Crystal & Space group & Case & Method & Remark & Result \\
\hline
In0.375Ga0.625As0.8125Sb0.1875/InP, (110) orientation, at the in-plane lattice constant of In0.25Ga0.75As & - & - & ML-HSE06+SOC & this method failed a lab check & electron barrier from the first layer into the second 0.18 eV \\
a-Y0.8Al0.2O1.5 on ML MoS2 & - & - & ML-r2SCAN with hybrid band edges & a learned potential made the glass; this method failed a lab check & electron barrier 3.45 eV \\
Ti2NbC2N & P-3m1 & (0001) surface & an ML model of the study of adsorption in HSE06+D4 (starting from r2SCAN's structures) & - & adsorption energy of CO by HSE06+D4 -2.34 eV \\
Ge3Zr & Pmm2 & - & ML-r2SCAN meta-GGA & - & plasma frequency 4.59 eV \\
(001) Sb3O6Al surface & P21 & - & ML-r2SCAN+rVV10 & - & surface energy 0.25 J/m2 \\
Pt3Zn/ZnO(0001) metal-semiconductor junction & - & - & ML-r2SCAN with HSE06 band edges & this method failed a lab check & electron barrier 0.65 eV \\
ordered CaMg0.6Cd0.4NF & P-1 & - & ML-rev-vdW-DF2 & - & energy of formation -1.95 eV/atom \\
VAlCe2O6 & P21/c & - & ML-r2SCAN+U & without LO-TO splitting & top optical phonon 708 cm-1 \\
amorphous La14.3Hf12.8Zr11.6O43.5N17.8 & - & - & ML-r2SCAN+rVV10 & a learned potential made the glass & Young's modulus 112 GPa \\
PdMgRb2O4 & Amm2 & - & ML-r2SCAN+U & - & hole mass 3.7 m_e \\
PuRb2Si3O9 & Imm2 & - & ML-r2SCAN meta-GGA & - & mean linear thermal expansion at 300 K 7.8 ppm/K \\
Hf2Ga3/Si(110) metal-semiconductor junction, with Zn segregation & - & - & ML-r2SCAN with HSE06 band edges & this method failed a lab check & electron barrier 0.42 eV \\